Estimates, from a fitted model

compound | ML-estimated energy gap [electron-volts]
SnGa2Ba6S11 | 2.8
RbVAs2S4 | 1.4
BaNa2SiTe4 | 2.0
In0.995Se0.9453S0.0498B0.01 | 1.3
Ba3V2Se7 | 0.59
HfK2S3 | 2.7
SrSe0.4S0.6 | 3.9
Na2S0.1Se0.9O4 | 5.0